Surrogate-model predictions

wurtzite GaN, complex of silver at a gallium site and a carbon atom at an interstitial site by estimated HSE06 (remark: shallow levels aren't counted) → location of ε(+2/+1) above the valence band edge 0.15 eV
beta-Si3N4, O_N-Zr_Si complex by ML-estimated HSE06 (remark: shallow levels aren't counted) → location of ε(+1/-1) above the valence band edge 3.73 eV
zircon-type HfSiO4, Y_Hf-V_Hf complex by surrogate HSE06 (remark: shallow levels aren't counted) → thermodynamic charge transition level (-3/-5) from the valence band 2.51 eV
diamond cubic Si (Fd-3m), one Pd atom in place of a host Si atom adjacent to Pt on the Si sublattice by ML-estimated HSE06 (remark: shallow levels aren't counted) → +1/0 charge-state transition energy above the VBM 0.27 eV
monoclinic HfO2, N on O's site next to Sn on Hf's site by ML-estimated HSE06 (remark: shallow levels aren't counted) → transition level above valence band (-1/-3) 4.99 eV
diamond (C), S on C's site next to interstitial Co by ML-HSE06 (remark: shallow levels aren't counted) → ε(+3/+2) above the valence band maximum 0.64 eV
bromellite (BeO), complex of Cl substituting for O and Mo substituting for Be by ML-estimated HSE06 (remark: shallow levels aren't counted) → -2/-3 thermodynamic level (from VBM) 9.23 eV
α-Al2O3, Mg_Al-Nb_Al pair by estimated HSE06 (remark: shallow levels aren't counted) → +1/0 level, VBM-referenced 4.2 eV